Values estimated by a neural network for known or invented materials (not calculations)

an ML model of a dielectric-dependent hybrid+SOC run on junction between potassium niobate and silver tantalate grown on NdScO3(001) (remark: this method failed a lab check) finished: valence band discontinuity ΔE_v (positive if higher in KNbO3) = -0.39 eV
an ML model of a dielectric-dependent hybrid+SOC run on junction between lanthanum gallate and PbHf0.5Sn0.5O3 grown on SrTiO3(001) (remark: this method failed a lab check) finished: valence band discontinuity ΔE_v (positive if higher in LaGaO3) = -0.79 eV
an ML model of a dielectric-dependent hybrid+SOC run on BaSnO3/Sr0.5Ca0.5HfO3 on YLuO3(001) (remark: this method failed a lab check) finished: valence band discontinuity ΔE_v (positive if higher in BaSnO3) = -0.18 eV
an ML model of a dielectric-dependent hybrid+SOC run on CaSnO3/SrSn0.25Ti0.75O3 on SrTiO3(001) (remark: this method failed a lab check) finished: valence band discontinuity ΔE_v (positive if higher in CaSnO3) = -0.78 eV
an ML model of a dielectric-dependent hybrid+SOC run on LaAl0.75Sc0.25O3/NaTaO3 on AgNbO3(001) (remark: this method failed a lab check) finished: valence band discontinuity ΔE_v (positive if higher in LaAl0.75Sc0.25O3) = 0.24 eV
an ML model of a dielectric-dependent hybrid+SOC run on junction between β-Al1.5In0.5O3 and β-Al0.75In0.5Ga0.75O3 grown on β-Al0.75In0.25GaO3(−201) (remark: this method failed a lab check) finished: valence band discontinuity ΔE_v (positive if higher in β-Al1.5In0.5O3) = -0.35 eV
an ML model of a dielectric-dependent hybrid+SOC run on junction between β-In0.25Ga1.75O3 and β-Al1.5In0.5O3 grown on β-Al1.5Ga0.5O3(−201) (remark: this method failed a lab check) finished: valence band discontinuity ΔE_v (positive if higher in β-In0.25Ga1.75O3) = 0.18 eV
an ML model of a dielectric-dependent hybrid+SOC run on SrTiO3/Na0.5Ag0.5TaO3 on BiGaO3(001) (remark: this method failed a lab check) finished: valence band discontinuity ΔE_v (positive if higher in SrTiO3) = -0.26 eV
an ML model of a dielectric-dependent hybrid+SOC run on junction between PbSn0.75Ti0.25O3 and NaTa0.5Sb0.5O3 grown on PbSn0.75Ti0.25O3(001) (remark: this method failed a lab check) finished: valence band discontinuity ΔE_v (positive if higher in PbSn0.75Ti0.25O3) = 0.98 eV
an ML model of a dielectric-dependent hybrid+SOC run on junction between potassium tantalate and strontium stannate grown on SrTiO3(001) (remark: this method failed a lab check) finished: valence band discontinuity ΔE_v (positive if higher in KTaO3) = 0.40 eV
an ML model of a dielectric-dependent hybrid+SOC run on junction between La0.5Y0.5ScO3 and Ba0.5Pb0.5Sn0.25Ti0.75O3 grown on K0.5Ag0.5TaO3(001) (remark: this method failed a lab check) finished: valence band discontinuity ΔE_v (positive if higher in La0.5Y0.5ScO3) = -0.60 eV
an ML model of a dielectric-dependent hybrid+SOC run on β-Al0.75In0.25GaO3/β-Al1.5In0.25Ga0.25O3 on β-AlIn0.25Ga0.75O3(−201) (remark: this method failed a lab check) finished: valence band discontinuity ΔE_v (positive if higher in β-Al0.75In0.25GaO3) = 0.24 eV
an ML model of a dielectric-dependent hybrid+SOC run on junction between sodium antimonate and Ba0.5Sr0.5ZrO3 grown on SrTiO3(001) (remark: this method failed a lab check) finished: valence band discontinuity ΔE_v (positive if higher in NaSbO3) = -0.52 eV
an ML model of a dielectric-dependent hybrid+SOC run on junction between potassium tantalate and Sr0.5Pb0.5Zr0.25Ti0.75O3 grown on GdScO3(001) (remark: this method failed a lab check) finished: valence band discontinuity ΔE_v (positive if higher in KTaO3) = -1.03 eV
an ML model of a dielectric-dependent hybrid+SOC run on junction between calcium zirconate and Ca0.5Pb0.5SnO3 grown on PbZrO3(001) (remark: this method failed a lab check) finished: valence band discontinuity ΔE_v (positive if higher in CaZrO3) = -0.99 eV
an ML model of a dielectric-dependent hybrid+SOC run on junction between lead zirconate and Ba0.5Pb0.5SnO3 grown on LaSc0.5In0.5O3(001) (remark: this method failed a lab check) finished: valence band discontinuity ΔE_v (positive if higher in PbZrO3) = 0.87 eV